These calculated values have been blurred a little, so none is exact.

Modelling Pb(111) on TiO2(101) (rutile structure) with approximate r²SCAN+rVV10 with HSE06 band edges, one finds that the n-SBH is 0.6 eV.
The predicted n-SBH for a TiCo3/α-Ga2O3(0001) Schottky junction (remark: this method failed its lab check), using approximate r²SCAN with HSE06 band edges, is about 0.55 eV.
Note on a ZrNi3/diamond(001) Schottky junction (remark: this method failed its lab check): n-SBH with approximate r²SCAN with HSE06 band edges is about 3.94 eV.
According to approximate r²SCAN+rVV10 with HSE06 band edges, the n-SBH for hexagonal nickel antimonide (0001) on hexagonal silicon nitride (0001) (remark: this method failed a lab check: a barrier's change between two metals on one substrate) equals about 4.45 eV.
With approximate r²SCAN+rVV10 with HSE06 band edges, the n-SBH for tetragonal Zr5Te4(100) on hexagonal boron nitride (0001) (remark: this method failed a lab check: a barrier's change between two metals on one substrate) is 2.26 eV.
System: the rhodium(001)–fluorite-type cadmium fluoride (111) interface; functional: approximate r²SCAN+rVV10 with HSE06 band edges; n-SBH: 0.79 eV.
Within approximate r²SCAN+rVV10 with HSE06 band edges, the n-SBH for cubic ytterbium(100) on titanium dioxide (112) [I4_1/amd] (remark: this method failed a lab check: a barrier's change between two metals on one substrate) comes to 0.21 eV.
Approximate r²SCAN+rVV10 with HSE06 band edges puts the n-SBH for the rhodium(001)–fluorite-type cadmium fluoride (111) interface at about 0.62 eV.
Note that the approximate r²SCAN+rVV10 with HSE06 band edges n-SBH for the copper(110)/1L-SnSe2 contact (remark: the sheet didn't stay whole; this method failed a lab check: a barrier's change between two contacts, against spectra) is 0.08 eV.
